Estimated by a model fitted to DFT

ML-predicted HSE predicts that the Cl-N pair (Cl_Si–N_i) in 3C-silicon carbide has a binding energy ((Cl_Si–N_i)^{•} from Cl_Si^{•} + N_i^{×}, positive means attraction) of 2.51 eV. estimated HSE predicts that the Fe-Li pair (Fe_Hf–Li_i) in monoclinic hafnium dioxide has a binding energy (Fermi level at the host's own trapped hole's level, positive means attraction) of 0.02 eV. ML-predicted HSE gives In on Hf's site next to interstitial O in HfZrO4 (Pc) (an ordered alloy) a binding energy (neutral pair from neutral constituents, positive means attraction) of 0.66 eV. ML-HSE gives the Ag-Mn pair (Ag_Si–Mn_i) in diamond cubic silicon (No. 227) a binding energy ((Ag_Si–Mn_i)^{••} from Ag_Si^{×} + Mn_i^{••}, positive means attraction) of 1.08 eV. estimated HSE predicts that the Zn-Cr pair (Zn_Al–Cr_i) in sapphire (aluminium oxide) has a binding energy (neutral pair from neutral constituents, positive means attraction) of 5.13 eV.